Surrogate-model predictions

Compound & Space group & Case & Functional & Result \\
\hline
bixbyite indium oxide & - & pair made of a Ti substitutional on In and a Li substitutional on In (TiIn–LiIn) & ML-DFT-HSE06 & E$_{b}$ ((Li$_{\mathrm{In}}$-Ti$_{\mathrm{In}}$) (q = 0) from Li$_{\mathrm{In}}$ (q = -1) + Ti$_{\mathrm{In}}$ (q = +1), positive = bound) 0.69 eV \\
4H-silicon carbide & - & pair made of a native Si interstitial and the Cu interstitial (Si$_{\mathrm{i}}$–Cu$_{\mathrm{i}}$) & estimated DFT-HSE06 & E$_{b}$ ((Cu$_{\mathrm{i}}$-Si$_{\mathrm{i}}$) (q = 0) from Cu$_{\mathrm{i}}$ (q = 0) + Si$_{\mathrm{i}}$ (q = 0), positive = bound) 1.83 eV \\
m-zirconia & - & pair made of the N interstitial and a B substitutional on Zr (N$_{\mathrm{i}}$–B$_{\mathrm{Zr}}$) & estimated DFT-HSE06 & E$_{b}$ ((B$_{\mathrm{Zr}}$-N$_{\mathrm{i}}$) (q = +3) from B$_{\mathrm{Zr}}$ (q = 0) + N$_{\mathrm{i}}$ (q = +3), positive = bound) 2.88 eV \\
hexagonal La2O3 & P-3m1 & F on O's site next to Lu on La's site & ML-DFT-HSE06 & E$_{b}$ ((F$_{\mathrm{O}}$-Lu$_{\mathrm{La}}$) (q = +1) from F$_{\mathrm{O}}$ (q = +1) + Lu$_{\mathrm{La}}$ (q = 0), positive = bound) 0.11 eV \\